Machine-learning estimates, not calculations

Within estimated r2SCAN+rVV10, a strontium (111)/zirconium disilicide (001) stack (remark: this method has passed no lab check, and failed one on pairs that react) is found to have a work of separation of 1.55 J/m².

gold (111)/Nb4O5 (100) was studied in estimated r2SCAN+rVV10, where its work of separation equals 2.96 J/m².

Within estimated r2SCAN+rVV10, lutetium nitride (100)/boron phosphide (110) is found to have a work of separation of 0.93 J/m².

Y2BiO2 (103)/gold (100) was studied in estimated r2SCAN+rVV10, where its work of separation equals 1.58 J/m².

Within estimated r2SCAN+rVV10, Ir(111) on NiGe(111) (MnP structure) (remark: this method has passed no lab check, and failed one on pairs that react) is found to have a work of separation of 3.72 J/m².

Within estimated r2SCAN+rVV10, RbTbS2 (10-11)/germanium (100) is found to have a work of separation of 0.7 J/m².

P6/mmm LaGa2(10-11) on Fm-3m Co2MnSi(111) was studied in estimated r2SCAN+rVV10, where its work of separation equals 3.2 J/m².

Within estimated r2SCAN+rVV10, silver indium oxide (01-12)/ceria (111) is found to have a work of separation of 1.1 J/m².

Within estimated r2SCAN+rVV10, tantalum diboride (10-11)/CuAl (11-2) is found to have a work of separation of 2.61 J/m².

Within estimated r2SCAN+rVV10, CuAu3 (100)/nickel disilicide (111) is found to have a work of separation of 2.64 J/m².

Within estimated r2SCAN+rVV10, dicobalt boride (101)/tetragonal molybdenum dioxide (001) is found to have a work of separation of 2.18 J/m².

Within estimated r2SCAN+rVV10, cobalt monosilicide (110)/lanthanum zirconate (110) (remark: this method failed a lab check: work of separation) is found to have a work of separation of 1.06 J/m².